Compound; Space group; Case; Theory; Remark; Result
YZnNi2; P-62m; -; ML-r²SCAN; -; K0 112 GPa
Sr8CrCoAg3O15; P31m; -; ML-HSE; -; estimated Eg 1.18 eV
Sn3O; R32; -; ML-r²SCAN; -; average linear thermal expansion coefficient at 300 K 14.3 ppm/K
BeZnSn2As4; I-4; H(i) center, optimal growth conditions for forming the defect; ML-r²SCAN with HSE06 band edges; further charges may be stable; midgap formation energy 1.82 eV
Sr0.63Ge0.37O1.37 glass; -; -; ML-r²SCAN; a learned potential made the glass; total dielectric constant (electronic + ionic) 11.7
ordered Ta11Mo0.5W3.5; C2/m; -; ML-r²SCAN; -; K0 228 GPa
Na2ZnGeSe4; I-4; Ge on Zn's site; ML-HSE; further charges may be stable; E(0/+) - E_VBM 1.09 eV
In0.375Al0.5Ga0.125N/Al0.5625Ga0.4375N on In0.125Ga0.875N(0001); -; -; ML-HSE06 + SOC; this method failed a lab check; VBO (In0.375Al0.5Ga0.125N − Al0.5625Ga0.4375N) 0.32 eV